# A fitted model's guesses for possibly hypothetical materials (not simulated directly)

## SrLaCuS3 (Pnma)
ML-r²SCAN+rVV10 results
mean electron mass: 0.79 electron masses

## KNa4CuO2Se (P4/mmm)
ML-DFT-r2SCAN results
mean electron mass: 0.68 electron masses